Surrogate-model predictions

- Ta5B6(010) [Cmmm]/NiAl(110) [Pm-3m] stack: ML-predicted r2SCAN+rVV10 work of separation (WoS) 4.7 J/m^2
- Fm-3m PrH2(110) on Fm-3m ThN(100): ML-predicted r2SCAN+rVV10 work of separation (WoS) 1.3 J/m^2
- R-3c Ga2O3(0001) on P-3m1 Sm2O2S(0001): ML-predicted r2SCAN+rVV10 work of separation (WoS) 1.3 J/m^2
- Pmmn TaNi3(001) on C2/m TaSb2(001): ML-predicted r2SCAN+rVV10 work of separation (WoS) 4.1 J/m^2
- NbB2(11-20) [P6/mmm]/Ta2C(01-11) [P-3m1] stack: ML-predicted r2SCAN+rVV10 work of separation (WoS) 4.1 J/m^2
- Pnma CaZrO3(010) on P4/nmm Bi2OS2(001): ML-predicted r2SCAN+rVV10 work of separation (WoS) 1.1 J/m^2
- PtGe2(010) [Pnnm]/MoB2(01-12) [R-3m] stack: ML-predicted r2SCAN+rVV10 work of separation (WoS) 2.5 J/m^2
- P63/mmc Tc(0001) on P-3m1 Cs2PtC2(10-10): ML-predicted r2SCAN+rVV10 (remark: this method failed a lab check: work of separation) work of separation (WoS) 0.7 J/m^2
- TmTl(100) [Pm-3m]/Cu(100) [Fm-3m] stack: ML-predicted r2SCAN+rVV10 work of separation (WoS) 3 J/m^2
- Ge2As2Te5(0001) [P-3m1]/AuBr(001) [P42/ncm] stack: ML-predicted r2SCAN+rVV10 work of separation (WoS) 0.2 J/m^2
- Ca3GeO(110) [Imma]/Ca3SiO(110) [Pnma] stack: ML-predicted r2SCAN+rVV10 work of separation (WoS) 2.2 J/m^2
- HfSiS(001) [P4/nmm]/TaMoN(001) [P4/nmm] stack: ML-predicted r2SCAN+rVV10 work of separation (WoS) 0.9 J/m^2